Estimates for ideal, clean interfaces

R-3m TlBiS2(0001) on Fm-3m Li2Te(111) by estimated r2SCAN+rVV10 → work of separation 0.24 J/m²
ScAl3(110) grown on PdCoO2(01-12) by estimated r2SCAN+rVV10 → work of separation 2.86 J/m²
Fe4N(100) grown on ThCl4(001) by estimated r2SCAN+rVV10 (remark: this method failed a lab check: work of separation) → work of separation 0.94 J/m²
Ta2AlC(0001) grown on CaI2(0001) by estimated r2SCAN+rVV10 (remark: this method failed a lab check: work of separation) → work of separation 0.43 J/m²
Pnnm Zr2Se(100) on C2/c Cu6Sn5(001) by estimated r2SCAN+rVV10 → work of separation 1.74 J/m²
Pt2Ge(11-21) grown on Sc3InN(110) by estimated r2SCAN+rVV10 → work of separation 3.29 J/m²
Cd(0001) grown on Ti5Si3(0001) by estimated r2SCAN+rVV10 → work of separation 2.04 J/m²
Nb2B3(111) grown on CaSnF6(11-20) by estimated r2SCAN+rVV10 (remark: this method failed a lab check: work of separation) → work of separation 1.37 J/m²
R3m MoS2(0001) on P63/mmc GaSe(0001) by estimated r2SCAN+rVV10 → work of separation 0.27 J/m²
MnAl(001) grown on Ta2B(101) by estimated r2SCAN+rVV10 → work of separation 4.56 J/m²
PtTe(0001) grown on ScPO4(100) by estimated r2SCAN+rVV10 (remark: this method failed a lab check: work of separation) → work of separation 0.32 J/m²
Pm-3m YPt3(100) on P42/m PdS(001) by estimated r2SCAN+rVV10 (remark: this method failed a lab check: work of separation) → work of separation 2.38 J/m²
K2SnCl6(100) grown on NaMgAs(001) by estimated r2SCAN+rVV10 → work of separation 0.28 J/m²
V3B4(001) grown on PbZrO3(001) by estimated r2SCAN+rVV10 (remark: this method failed a lab check: work of separation) → work of separation 3.68 J/m²
Fm-3m Pt(100) on R-3m RbSmSe2(10-11) by estimated r2SCAN+rVV10 (remark: this method failed a lab check: work of separation) → work of separation 1.35 J/m²
Al(111) grown on FePt(001) by estimated r2SCAN+rVV10 → work of separation 4.56 J/m²
Pm-3m RuAl(110) on Fd-3m MgSc2S4(110) by estimated r2SCAN+rVV10 (remark: this method failed a lab check: work of separation) → work of separation 1.52 J/m²
CrSb(0001) grown on SiO2(001) [I-42d] by estimated r2SCAN+rVV10 (remark: this method failed a lab check: work of separation) → work of separation 1.92 J/m²
Si2N2O(100) grown on Cr2O3(01-12) by estimated r2SCAN+rVV10 → work of separation 3.21 J/m²
LuIr2(111) grown on TlI(001) by estimated r2SCAN+rVV10 (remark: this method failed a lab check: work of separation) → work of separation 1.21 J/m²
V(110) in contact with rhombohedral trifluoride-type AlF3(10−10) by estimated r2SCAN+rVV10 (remark: this method failed a lab check: a work of adhesion's change between two substrates) → work of separation 1.41 J/m²
Fm-3m PbTe(100) on P-3m1 ZrS2(0001) by estimated r2SCAN+rVV10 → work of separation 0.37 J/m²
cubic GeTe(110) grown on AgAlSe2(101) by estimated r2SCAN+rVV10 → work of separation 0.44 J/m²
Os(0001) on Zr-ended CaZrO3(010) (orthorhombic perovskite structure) by estimated r2SCAN+rVV10 (remark: this method failed a lab check: a work of adhesion's change between two substrates) → work of separation 1.76 J/m²
YP(100) grown on InGaAs2(001) [zincblende (100)] by estimated r2SCAN+rVV10 (remark: this method failed a lab check: work of separation) → work of separation 1.19 J/m²
Pd(001) in contact with orthorhombic perovskite-type LaGaO3(120) by estimated r2SCAN+rVV10 (remark: this method failed a lab check: a work of adhesion's change between two substrates) → work of separation 1.42 J/m²
MgTe(10-10) grown on Mg2Ge(111) by estimated r2SCAN+rVV10 → work of separation 0.82 J/m²
Cu(110) grown on HfO2(010) [Pbca] by estimated r2SCAN+rVV10 (remark: this method failed a lab check: work of separation) → work of separation 1.42 J/m²
Y2C3(110) grown on Al(100) by estimated r2SCAN+rVV10 → work of separation 1.96 J/m²
TiRe(100) grown on hexagonal NbN(10-10) by estimated r2SCAN+rVV10 → work of separation 3.47 J/m²
BiGaO3(100) grown on Ba2ZrS4(001) by estimated r2SCAN+rVV10 → work of separation 1.12 J/m²
LaH2(110) grown on Nb3S4(10-10) by estimated r2SCAN+rVV10 → work of separation 1.6 J/m²